ML estimates for known or invented materials (not calculations)

[ML-r²SCAN] Ga3Bi2 (C2/c): plasma frequency = 5.04 eV
[ML-r²SCAN] amorphous Si63Ta28Ti9 oxynitride with 33% N (remark: a learned potential made the glass): formation energy = -2.22 eV/atom
[ML-r²SCAN with hybrid band edges] gallium nitride channel with a Hf0.7Nb0.3O1.56N0.39 dielectric (remark: a learned potential made the glass; this method failed a lab check): electron barrier = 0.69 eV
[ML-r²SCAN] hexagonal Sr2PtO4 (No. 189): shear modulus = 53 GPa
[ML-r²SCAN+rVV10] orthorhombic TcHg6Os3Cl28 (No. 38): bulk modulus = 16.3 GPa
[ML-r²SCAN with HSE06 band edges] C6H8O5 (P2/c), interstitial O, in the growth that favours it most (remark: further charges may be stable): formation energy with Fermi level in mid gap = 1.64 eV
[ML-r²SCAN+rVV10] monoclinic Sn12H10CuN2O6 (No. 9): electron effective mass = 2.24 electron masses
[ML-r²SCAN] monoclinic MgCuV2O7 (No. 13): hole mass = 15.6 m_e
[ML-HSE] Se (P3121), (10-11) surface, from the bulk band edges: ionization energy = 5.54 eV
[ML-DD-r²SCANH with spin-orbit coupling] C15H12S4 (Immm): predicted band gap = 3.32 eV
[ML-HSE] tetragonal BaGeN2 (No. 122), Ge_N defect (remark: further charges may be stable): transition level above valence band (0/-1) = 1.93 eV
[ML-HSE06 + SOC] germanium/AlSb0.4375P0.5625 heterostructure, pseudomorphic on Si0.75Ge0.25(001) (remark: this method failed a lab check): electron barrier from the first layer into the second = -0.36 eV
[ML-HSE06 + SOC] Ge0.875Sn0.125/Si0.375Ge0.625 on Si0.1875Ge0.8125(001) (remark: this method failed a lab check): hole barrier from the first layer into the second = 0.57 eV
[ML-r²SCAN] monoclinic Au3GaSb (No. 11): plasma frequency = 5.24 eV
[ML-RPBE] tetragonal MgOsGe3(100) surface (No. 107): adsorption energy of CO by RPBE = -1.73 eV
[ML-LDA] cubic HfMnRuAl(111) surface (No. 216): work function = 4.13 eV
[ML-r²SCAN+rVV10 with HSE06 band edges] monolayer InSe on NbC(100) (remark: this method failed a lab check): electron barrier = -0.02 eV
[ML-r²SCAN+rVV10] 1L-phosphorene contacted by copper(111): unrelaxed work of separation = 1.49 J/m²
[ML-r²SCAN+rVV10] amorphous Al60Hf21Nb19 oxide (remark: a learned potential made the glass): Young's modulus = 141 GPa
[ML-r²SCAN+rVV10] rhombohedral RbSmSe2(10-14) surface (No. 166): surface energy = 0.45 J/m²
[ML-r²SCAN+rVV10] C6H12CuN2O8 (Fdd2): electron effective mass = 25.9 electron masses
[ML-r²SCAN] rhombohedral CdInAsS (No. 160), V_Cd^{0} defect, Cd-rich: formation energy = 2.81 eV
[ML-r²SCAN+rVV10] magnesium(0001) grown on cubic cadmium sulfide (100) (remark: this method failed a lab check): work of separation = 1.27 J/m²
[ML-r²SCAN] monoclinic Fr8ThZn3F19 (No. 15): bulk modulus = 32.0 GPa